Fm-3m PbF2(110) on I4/mmm Bi2O2Se(103)
functional: ML-r2SCAN+rVV10
minimum interfacial distance: 2.40 Å

Fe$_2$MoO$_5$ (P2$_1$/c, No. 14)
functional: ML-r2SCAN+U
largest phonon band gap: 70 cm⁻¹

Cl$_4$HgK$_2$ (Cmmm, No. 65)
functional: ML-DFT-HSE06
predicted spin-orbit-corrected direct band-gap energy: 3.96 eV

Zr3Al6Co9B4 (P4/nmm)
functional: ML-DFT-r2SCAN
second-order elastic constant C$_{12}$: 104 GPa